compound; symmetry; method; remark; result
KxAg1−xNbO3 (x = 0.5)/LaAlxLu1−xO3 (x = 0.5), coherently strained to (001)-oriented LaGaO3; -; an ML model of a dielectric-dependent hybrid with spin–orbit coupling; this method failed a lab check; electron barrier from the first layer into the second 3.76 eV
CaLuCo2O2 (001) surface; No. 115; ML-DFT-r2SCAN; -; work function 1.81 eV